Machine-learning estimates, not calculations

{"compound": "zinc-blende GaAs", "system": "Be on Ga's site next to Br on As's site", "method": "ML-predicted DFT-HSE06", "remark": "shallow levels aren't counted", "charge-state transition level (+1/-1) referenced to the VBM [eV]": 1.27}
{"compound": "beta-silicon nitride", "system": "S_N–Y_Si", "method": "estimated DFT-HSE06", "remark": "shallow levels aren't counted", "charge-state transition level (+2/+1) referenced to the VBM [eV]": 0.01}
{"compound": "cubic yttrium oxide", "system": "Cl_i–F_i", "method": "ML-predicted DFT-HSE06", "remark": "shallow levels aren't counted", "charge-state transition level (+2/+1) referenced to the VBM [eV]": 0.41}
{"compound": "monoclinic HfO2", "space_group": "P21/c", "system": "As on Hf's site next to F on O's site", "method": "ML-predicted DFT-HSE06", "remark": "shallow levels aren't counted", "charge-state transition level (0/-2) referenced to the VBM [eV]": 4.53}